Machine-learning estimates, not calculations

Compound, Theory, Remark, Work of separation [J m⁻²]
anti-CdI2-structured tantalum hemicarbide (0001) with a cerium(111) overlayer, ML-predicted r2SCAN+rVV10, "this method has passed no lab check, and failed one on pairs that react", 3.61